{"formula": "Zr2Mn2PtAu", "sg": "P4/mmm", "case": "(312) surface", "xc": "ML-r2SCAN", "E_vac − EF [eV]": 3.79}
{"formula": "Ca3AsSe2", "sg": "Immm", "case": "(001) surface", "xc": "ML-r2SCAN", "E_vac − EF [eV]": 3.64}
{"formula": "Fe2Si", "sg": "P-62m", "case": "(10-10) surface", "xc": "ML-r2SCAN", "E_vac − EF [eV]": 4.67}
{"formula": "Ta3O", "sg": "R-3c", "case": "(11-26) surface", "xc": "ML-r²SCAN+rVV10", "E_vac − EF [eV]": 3.94}
{"formula": "Sr5Ir4As4Cl2F4", "sg": "I4/mmm", "case": "(001) surface", "xc": "ML-r²SCAN+rVV10", "E_vac − EF [eV]": 3.81}
{"formula": "PrIr2Sb2", "sg": "P4/nmm", "case": "(201) surface", "xc": "ML-r2SCAN", "E_vac − EF [eV]": 3.98}
{"formula": "Mg", "sg": "R-3m", "case": "(0001) surface", "xc": "ML-r²SCAN+D4", "E_vac − EF [eV]": 3.82}
{"formula": "La2ZnAs4", "sg": "P-4m2", "case": "(112) surface", "xc": "ML-r²SCAN+rVV10", "E_vac − EF [eV]": 3.97}